Surrogate-model predictions

1. monoclinic HfO2 (P21/c), Ba on Hf's site next to Fe on Hf's site: estimated HSE06 binding energy (positive if they attract) (Ba_Hf(-2) + Fe_Hf(-1) → Ba_Hf–Fe_Hf(-3)) 0.07 eV